Surrogate-model predictions

P4/mmm PdHg(110) on Fm-3m Al(100) by surrogate r2SCAN+rVV10 => work per unit area to separate the interface into two free surfaces 2.35 J m⁻²
ZrSiSe (001) (P4/nmm) on Ta$_{2}$N (11$\bar{2}$$\bar{1}$) (P$\bar{3}$1m) by surrogate r2SCAN+rVV10 => work per unit area to separate the interface into two free surfaces 1.48 J m⁻²
Fm-3m Li3Sb(100) on F-43m BP(110) by surrogate r2SCAN+rVV10 => work per unit area to separate the interface into two free surfaces 1.03 J m⁻²
Pt$_{2}$Si (101) (I4/mmm) on ErMg (110) (Pm$\bar{3}$m) by surrogate r2SCAN+rVV10 => work per unit area to separate the interface into two free surfaces 3.54 J m⁻²
Fm-3m Mg2Sn(111) on R-3m Ba2NF(0001) by surrogate r2SCAN+rVV10 => work per unit area to separate the interface into two free surfaces 0.93 J m⁻²
TiRu (111) (Pm$\bar{3}$m) on MgS (100) (Fm$\bar{3}$m) by surrogate r2SCAN+rVV10 (remark: this method failed a lab check: work of separation) => work per unit area to separate the interface into two free surfaces 1.91 J m⁻²
Ba(110) on SnO(001) (litharge structure) by surrogate r2SCAN+rVV10 (remark: this method failed a lab check: a work of adhesion's change between two substrates) => reversible work per unit area to separate the interface into two free surfaces 0.53 J m⁻²
VIr$_{3}$ (110) (Pm$\bar{3}$m) on Sr$_{2}$Ru$_{3}$O$_{10}$ (100) (C2/m) by surrogate r2SCAN+rVV10 => work per unit area to separate the interface into two free surfaces 3.06 J m⁻²
AlO$_{2}$H (100) (Pnma) on Ba$_{3}$TiS$_{5}$ (001) (I4/mcm) by surrogate r2SCAN+rVV10 => work per unit area to separate the interface into two free surfaces 0.7 J m⁻²
TaN (11$\bar{2}$0) (P$\bar{6}$m2) on Ti$_{2}$O (0001) (P$\bar{3}$m1) by surrogate r2SCAN+rVV10 => work per unit area to separate the interface into two free surfaces 4.88 J m⁻²
RuGe (100) (P2$_{1}$3) on CaO$_{2}$ (001) (I4/mmm) by surrogate r2SCAN+rVV10 => work per unit area to separate the interface into two free surfaces 3.21 J m⁻²
CuGaS$_{2}$ (110) (I$\bar{4}$2d) on KCl (110) (Fm$\bar{3}$m) by surrogate r2SCAN+rVV10 => work per unit area to separate the interface into two free surfaces 0.37 J m⁻²